ML-DD-RSH-CAM gives fluorine substituting for oxygen (F_O) in Cs3IO5 (Cmcm) (remark: further charges may be stable) a trap level Et − Ev (0/+1) of 3.54 eV.
ML-HSE06 predicts that Si on Ga's site in Cu3Ga3Te4Se2 (C2) (remark: further charges may be stable) has a trap level Et − Ev (0/+1) of 1.25 eV.
ML-r²SCAN with HSE06 band edges gives lanthanum substituting for scandium (La_Sc) in N3ScY2 (Pnma) (remark: further charges may be stable) a trap level Et − Ev (0/+1) of 0.01 eV.
ML-r²SCAN with HSE06 band edges gives fluorine substituting for oxygen (F_O) in Cd3O4Zn (Cmmm) (remark: further charges may be stable) a trap level Et − Ev (0/+1) of 1.12 eV.
ML-r²SCAN+rVV10 with HSE06 band edges gives C on O's site in Sr4SbAsO (I4mm) (remark: further charges may be stable) a trap level Et − Ev (0/+1) of 0.43 eV.
ML-r²SCAN+rVV10 with HSE06 band edges gives a sulfur-on-bismuth antisite defect (S_Bi) in BiS3Sc (P2_1/m) (remark: further charges may be stable) a trap level Et − Ev (0/+1) of 0.64 eV.
ML-DD-RSH-CAM predicts that strontium substituting for carbon (Sr_C) in C4CuRb3 (Pmmn) (remark: further charges may be stable) has a trap level Et − Ev (0/+1) of 2.13 eV.
ML-r²SCAN with HSE06 band edges gives aluminum substituting for zinc (Al_Zn) in SZn (F-43m) (remark: further charges may be stable) a trap level Et − Ev (0/+1) of 3.37 eV.
ML-r²SCAN with HSE06 band edges gives an oxygen vacancy (V_O) in Be2GeO4 (Pnnm) (remark: further charges may be stable) a trap level Et − Ev (0/+1) of 3.34 eV.
ML-HSE06 predicts that magnesium substituting for yttrium (Mg_Y) in AsOYZn (P4/nmm) (remark: further charges may be stable) has a trap level Et − Ev (0/+1) of 0.01 eV.
ML-r²SCAN with HSE06 band edges gives tantalum substituting for hafnium (Ta_Hf) in Cu2HfSeTe2 (C2/m) (remark: further charges may be stable) a trap level Et − Ev (0/+1) of 0.38 eV.
ML-HSE06 gives C on O's site in LaZnAsO (P4/nmm) (remark: further charges may be stable) a trap level Et − Ev (0/+1) of 0.23 eV.
ML-r²SCAN with HSE06 band edges predicts that Al on Se's site in Al2Se3 (Cc) (remark: further charges may be stable) has a trap level Et − Ev (0/+1) of 1.67 eV.
ML-HSE06 predicts that a hydrogen interstitial defect (H_i) in NY (Fm-3m) (remark: further charges may be stable) has a trap level Et − Ev (0/+1) of 1.07 eV.
ML-r²SCAN with HSE06 band edges gives nickel substituting for cobalt (Ni_Co) in Co2O (Pn-3m) (remark: further charges may be stable) a trap level Et − Ev (0/+1) of 0.57 eV.
ML-DD-RSH-CAM gives Pb on S's site in PbN2S2 (P212121) (remark: further charges may be stable) a trap level Et − Ev (0/+1) of 1.57 eV.
ML-HSE06 gives Ge vacancy in Be2GeSiP4 (I-4) (remark: further charges may be stable) a trap level Et − Ev (0/+1) of 0.75 eV.
ML-r²SCAN+rVV10 with HSE06 band edges predicts that selenium substituting for antimony (Se_Sb) in K3Sb (Fm-3m) (remark: further charges may be stable) has a trap level Et − Ev (0/+1) of 1.48 eV.
ML-r²SCAN with HSE06 band edges gives Cl on O's site in LiRhCO3 (P21/c) (remark: further charges may be stable) a trap level Et − Ev (0/+1) of 1.01 eV.
ML-HSE06 gives S on F's site in YAlF6 (Fm-3m) (remark: further charges may be stable) a trap level Et − Ev (0/+1) of 3.70 eV.
ML-r²SCAN with HSE06 band edges gives tellurium substituting for antimony (Te_Sb) in CoSbTi (F-43m) (remark: further charges may be stable) a trap level Et − Ev (0/+1) of 1.43 eV.
ML-r²SCAN with HSE06 band edges predicts that the phosphorus self-interstitial (P_i) in Ge7P10Sr (P1) (remark: further charges may be stable) has a trap level Et − Ev (0/+1) of 1.14 eV.
ML-r²SCAN+rVV10 with HSE06 band edges gives a hydrogen interstitial defect (H_i) in MoS4W (Amm2) (remark: further charges may be stable) a trap level Et − Ev (0/+1) of 0.97 eV.
ML-DD-RSH-CAM gives the cadmium self-interstitial (Cd_i) in CdScSe2 (P3m1) (remark: further charges may be stable) a trap level Et − Ev (0/+1) of 1.05 eV.
ML-HSE06 gives a sulfur-on-cadmium antisite defect (S_Cd) in Cd4Hg3Mg9S16 (P-43m) (remark: further charges may be stable) a trap level Et − Ev (0/+1) of 0.94 eV.
ML-HSE06 predicts that yttrium substituting for barium (Y_Ba) in BaIn2Se4 (Fddd) (remark: further charges may be stable) has a trap level Et − Ev (0/+1) of 2.49 eV.
ML-r²SCAN with HSE06 band edges gives silicon substituting for aluminum (Si_Al) in AlN (P6_3mc) (remark: further charges may be stable) a trap level Et − Ev (0/+1) of 5.37 eV.
ML-HSE06 gives a carbon vacancy (V_C) in Be3C3Sc2 (P6_3/mcm) (remark: further charges may be stable) a trap level Et − Ev (0/+1) of 0.64 eV.
ML-HSE06 gives nickel substituting for tin (Ni_Sn) in Ca2GeN4Sn (Pmn2_1) (remark: further charges may be stable) a trap level Et − Ev (0/+1) of 0.24 eV.
ML-r²SCAN with HSE06 band edges gives an arsenic-on-silicon antisite defect (As_Si) in As2CdSi (I-42d) (remark: further charges may be stable) a trap level Et − Ev (0/+1) of 1.06 eV.
ML-r²SCAN with HSE06 band edges gives magnesium substituting for sodium (Mg_Na) in Cs2F6NaSc (Fm-3m) (remark: further charges may be stable) a trap level Et − Ev (0/+1) of 7.93 eV.
ML-HSE06 gives germanium substituting for phosphorus (Ge_P) in MgP2Sn (Pmc2_1) (remark: further charges may be stable) a trap level Et − Ev (0/+1) of 0.26 eV.